{"formula": "amorphous Al0.9Sr0.1S1.45 on GaN", "xc": "ML-r2SCAN with hybrid band edges", "remark": "a learned potential made the glass; this method failed a lab check", "electron barrier [eV]": 2.01}
{"formula": "ordered Sc2Te0.5S2.5", "sg": "C2/m", "case": "v_S", "xc": "ML-HSE06", "remark": "further charges may be stable", "transition level above valence band (+1/0) [eV]": 0.65}
{"formula": "tetragonal In2S3", "case": "vanadium on the In site, in the growth that favours it most", "xc": "ML-r2SCAN with HSE06 band edges", "remark": "further charges may be stable", "formation energy with Fermi level in mid gap [eV]": 0.35}
{"formula": "largely disordered SrW on amorphous HfSiO4", "xc": "ML-r2SCAN", "remark": "a learned potential made the glass; this method failed a lab check", "effective work function [eV]": 3.60}
{"formula": "Bi4Te4SO", "sg": "Pm", "xc": "ML-r2SCAN and r2SCAN+rVV10", "static dielectric constant": 75}
{"formula": "R-3m Ge4As2Te7(0001) on Fd-3m Si(111), fit 2", "xc": "ML-r2SCAN+rVV10 with HSE06 band edges", "valence offset (film less substrate) [eV]": 0.60}
{"formula": "Zn3Os2O7", "sg": "Cmc21", "case": "neutral O vacancy, O-rich", "xc": "ML-r2SCAN+U", "formation energy [eV]": 3.50}
{"formula": "bilayer TiTeSe", "xc": "ML-r2SCAN+rVV10", "remark": "this method failed a lab check", "work of separation [J/m²]": 0.331}
{"formula": "MgF2(100) on a WSe2(0001) substrate, fit 2", "xc": "ML-r2SCAN+rVV10", "remark": "this method failed a lab check", "work of separation [J/m²]": 0.21}
{"formula": "I-42d CuGaSe2(110) on P63/mmc BN(0001)", "xc": "ML-r2SCAN+rVV10 with HSE06 band edges", "valence offset (film less substrate) [eV]": 1.25}
{"formula": "RuS2", "sg": "Pa-3", "case": "F_S", "xc": "ML-HSE06", "remark": "further charges may be stable", "transition level above valence band (+1/0) [eV]": 1.10}
{"formula": "TiB2N2", "sg": "P4/mbm", "xc": "ML-PBEsol", "bulk modulus [GPa]": 284}
{"formula": "LiAcSe2", "sg": "P21/c", "xc": "ML-r2SCAN", "formation energy [eV per atom]": -2.01}
{"formula": "ordered Sn0.875Ge0.125O2", "sg": "Immm", "case": "Al_Sn", "xc": "an ML model of the study of a defect (r2SCAN, against HSE06's band edges, with one trapped carrier's self-interaction removed)", "remark": "further charges may be stable", "defect's formation energy in mid-gap, under the growth that favours it [eV]": 1.43}
{"formula": "MnCa6O8", "sg": "Fm-3m", "case": "at 300 K", "xc": "ML-r2SCAN+U", "isotopically pure lattice thermal conductivity [W/(m K)]": 10.1}
{"formula": "Ga2MgBa", "sg": "I41/amd", "xc": "ML-r2SCAN", "bulk modulus [GPa]": 37.9}